However they are worded, all statements below give machine-learned estimates of the named method's results, not calculations or measurements. Some random noise has been added.

According to ML-estimated HSE06 hybrid DFT, the interstitial binding energy (relative to the existing neutral cluster and a distant neutral interstitial, positive if bound) for interstitial chlorine held at the vacancy-dopant cluster In4V in Si equals 4.4 eV.
The ML-estimated HSE06 hybrid DFT functional places the binding energy (> 0 is attractive) for neutral pair from neutral constituents for the cobalt–barium complex ($\mathrm{Co_{i}}$–$\mathrm{Ba_{Ge}}$) in diamond-cubic Ge (Fd$\bar{3}$m, #227) at 2.2 eV.
The ML-estimated HSE06 hybrid DFT result for the neutral-interstitial binding energy of diamond-cubic Ge (Fd-3m, No. 227) containing interstitial chlorine attached to the vacancy-dopant cluster ZnV is 3.4 eV.
The ML-estimated HSE06 hybrid DFT number for the binding energy of the complex (neutral pair from neutral constituents, positive means attraction) of O on Si's site next to interstitial Na in zinc-blende SiGe (F-43m, an ordered alloy) is about 1.7 eV.
Result for the defect in elemental silicon (Si) made by adding a single manganese interstitial to a vacancy whose nearest neighbours include one Te (remark: all defects neutral), ML-estimated HSE06 hybrid DFT level, interstitial-to-cluster binding energy: 3.1 eV.
At the ML-estimated HSE06 hybrid DFT level, the binding energy (positive if they attract) (between neutral defects) for the Zr interstitial paired with the Ni interstitial in silicon (Si) is 0.9 eV.
Checked the ML-estimated HSE06 hybrid DFT E_bind (neutral pair from neutral constituents, positive means attraction) for the Sc_Si–Nbᵢ complex in diamond cubic Si and got 1.7 eV.
Checked the ML-estimated HSE06 hybrid DFT incremental binding energy (separate cluster and interstitial minus the combined complex, all neutral) for a single silver interstitial added to the Ga2V cluster in diamond-cubic Ge (Fd-3m) and got 3.5 eV.
With the ML-estimated HSE06 hybrid DFT functional, the interstitial-to-cluster binding energy for germanium containing interstitial nitrogen attached to the N4V complex (remark: all defects neutral) works out to 2.4 eV.
The value we adopt for the ML-estimated HSE06 hybrid DFT E_bind for neutral pair from neutral constituents (isolated defects minus complex) of a substitutional Na dopant adjacent to a Ta interstitial defect in diamond-cubic germanium is about 2.57 eV.
